Estimates, from a fitted model

# ML-estimated Debye temperature Θ_D [K]; ML-estimated ΔH_f [eV/atom]; ML-estimated volume per atom [Å³]
Ni₅Al₂Ca | 412 -0.45 13.82
Y7Ni2Te2 | 235 -0.78 26.3
KC₆ | 544 -0.01 12.02
Re₂Sn₂O₇ | 447 -1.70 12.01
TiO5 | 366 -1.65 13.17
K₁.₁₈Al₀.₉₈Si₀.₈₂Ga₀.₀₁₄ | 295 -0.18 28.3
Pb₀.₆Sn₀.₄Se₀.₈Te₀.₂ | 187 -0.44 29.2
O4RhBa2 [I41/acd] | 348 -2.23 15.61
Cu₃CrCl₉ | 199 -0.94 22.1
Ni₅Tb₂N₅ | 435 -0.67 11.11
DyPt₁.₄Si₀.₆ | 258 -1.16 18.40
Ga₂Fe₃Si₃ [P-1, #2] | 558 -0.31 12.77
EuMg₁.₁₅Tl₀.₈₅ [Pnma, #62] | 180 -0.38 29.5
SrBa₂SO₆ | 343 -2.79 15.39
Rb₂Pb₆.₆₅Ge₀.₃₅ | 107 -0.19 34.9
In₄Ni₂Y₅ | 265 -0.59 23.6
MoN₈ | 251 0.58 14.39
NiCo₂Fe₃ | 424 -0.09 11.69
Ca₂Se₃P₂O₂ | 240 -1.66 21.1
TiPdSb | 255 -0.64 18.35
In₀.₉₁Pb₀.₀₉ | 110 -0.05 26.3
Ru₈In₉Ga₂₆ | 306 -0.28 18.66
Sn₀.₀₈Pb₀.₉₂F₂ [Fm-3m, #225] | 208 -2.34 17.27
BeAs | 481 -0.25 14.75
BiTi | 218 -0.38 23.6
YSbRu | 290 -0.78 21.2
LaRb₀.₀₂₄Cu₀.₃₇₆Te₂ [Pbcm, #57] | 209 -1.40 30.6
Mn3.66Sn0.34 [P63/mmc] | 390 -0.03 13.42
LaFeNb0.4As0.6O0.85 | 311 -1.82 17.39
HoAlSb | 262 -0.80 23.9
NdPS | 341 -1.78 21.5
MgPr₄Li | 170 -0.10 31.5